Surrogate-model predictions

Compound & Theory & Remark & Work of separation [J/m²] \\
\hline
P63mc Ru7B3(0001) on P-3m1 ZrSe2(0001) & ML-estimated r2SCAN+rVV10 & this method failed a lab check: work of separation & 1.91 \\
cubic LaTe(100) on top of cubic CdF2(111) & ML-estimated r2SCAN+rVV10 & this method failed a lab check: work of separation & 1.05 \\
FeB-type ZrGe(001) on top of CdI2-type PdTe2(0001) & ML-estimated r2SCAN+rVV10 & - & 1.7 \\
Ce(111)/ZnO(10−10) (wurtzite structure) stack & ML-estimated r2SCAN+rVV10 & this method failed a lab check: a work of adhesion's change between two substrates & 2.04 \\
TaN(10-10) [P-6m2] on top of hexagonal Y5Ge3(0001) & ML-estimated r2SCAN+rVV10 & - & 1.93 \\
cubic TiIr3(110) on top of hexagonal VB2(10-11) & ML-estimated r2SCAN+rVV10 & - & 4.42 \\
FeB-type TiB(210) on top of orthorhombic Pd3S(001) & ML-estimated r2SCAN+rVV10 & - & 3.54 \\
F-43m GaAs(110) on I-42d CdSnP2(110) & ML-estimated r2SCAN+rVV10 & - & 1.67 \\
TiAl3-type NbGa3(101) on top of CrB-type TaB(111) & ML-estimated r2SCAN+rVV10 & - & 3.81 \\
P63/mmc Zr(0001) on Fd-3m HfMo2(110) & ML-estimated r2SCAN+rVV10 & - & 4.24 \\
Na(110)/Y2Si2O7(111) (thortveitite structure) stack & ML-estimated r2SCAN+rVV10 & this method failed a lab check: a work of adhesion's change between two substrates & 0.68 \\
tetragonal FePd(001) on top of orthorhombic perovskite NdRhO3(100) & ML-estimated r2SCAN+rVV10 & this method failed a lab check: work of separation & 3.8 \\
TiAl(101)/TiO2-terminated SrTiO3(001) (cubic perovskite structure) stack & ML-estimated r2SCAN+rVV10 & this method failed a lab check: a work of adhesion's change between two substrates & 2.16 \\
monoclinic Cu6Sn5(100) on top of cubic K2SnCl6(110) & ML-estimated r2SCAN+rVV10 & this method failed a lab check: work of separation & 0.35 \\
P41212 Ti5Si4(001) on Fm-3m PbTe(110) & ML-estimated r2SCAN+rVV10 & this method failed a lab check: work of separation & 1.61 \\
FeSi-type PdGa(100) on top of cubic ZrIr3(100) & ML-estimated r2SCAN+rVV10 & - & 3.79 \\